ML estimates for possibly hypothetical materials:

InMo2O4 (space group P-1) by ML-r2SCAN+rVV10 → ΔEf -1.8 eV per atom
Cu6Ag9Pt2Au (space group P-3m1) by ML-r2SCAN meta-GGA → ΔEf 0.0 eV per atom
Al5GaHgAs3S5 (space group I4_1md) by ML-HSE06 hybrid DFT → ΔEf -0.8 eV per atom
Lu2NiLa6 (space group P4/nmm) by ML-r2SCAN meta-GGA → ΔEf 0.0 eV per atom
Li2AgIn4 (space group P4/mmm) by ML-r2SCAN meta-GGA → ΔEf -0.2 eV per atom
Mg16Sc9Zn3Sn2Pd36 (space group Cmcm) by ML-r2SCAN meta-GGA → ΔEf -0.8 eV per atom
BeZn2HgTe2Se2 (space group R3) by ML-r2SCAN+rVV10 → ΔEf -0.5 eV per atom
Ac32P31Ga (space group Pm-3m) by ML-r2SCAN meta-GGA → ΔEf -1.6 eV per atom